{"formula": "Ce2CoSi3", "sg": "P321", "case": "(10-10) surface", "xc": "ML-RPBE", "adsorption energy of C by RPBE [eV]": 2.06}
{"formula": "Rh3PdSb2 (rhodium palladium antimonide)", "sg": "Pmc21", "case": "(121) surface", "xc": "ML-RPBE", "adsorption energy of S by RPBE [eV]": -1.31}
{"formula": "Ga4Cu5Al intermetallic", "sg": "P4/mmm", "case": "(110) surface", "xc": "ML-RPBE", "adsorption energy of OOH by RPBE [eV]": 3.29}
{"formula": "(100)-oriented LaNbPt2SeO9 surface", "sg": "P21/c", "xc": "an ML model of the study of adsorption in HSE06+D4 (starting from r²SCAN's structures)", "adsorption energy of H by HSE06+D4 [eV]": -0.38}